Properties predicted by machine learning (not calculations):

ML-r2SCAN+rVV10 predicts that CsScO(CN2) (P4/nmm, No. 129) has a hole mass of 1.64 m_e.
ML-r2SCAN+rVV10 gives the (01-12) KY2AsTe2 surface (P-3m1, No. 164) a surface energy of 0.54 J/m2.
ML-r2SCAN+rVV10 with HSE06 band edges gives trigonal Mg4Ta2O9(0001) on top of tetragonal BaTiO3(100) a valence offset (film less substrate) of -0.53 eV.
ML-DFT-HSE06 predicts that Ba2NI (R-3m, No. 166) has an electronic permittivity of 5.08.
ML-r2SCAN+rVV10 gives S0.6As0.2Se0.16Sb0.04 glass (remark: a learned potential made the glass) a density of 3.12 g/cm³.
ML-DFT-r2SCAN gives Cu2GaBS4 (I-4, No. 82) an electron effective mass of 0.50 m_e.
ML-DFT-r2SCAN gives In3TeI7 (R3m, No. 160) an electronic permittivity by r2SCAN of 5.51.
an ML model of the study of adsorption in HSE06+D4 (starting from r2SCAN's structures) gives the (112) Li6Ag5Cd surface (C2/m, No. 12) an adsorption energy of HCOO by HSE06+D4 of -2.98 eV.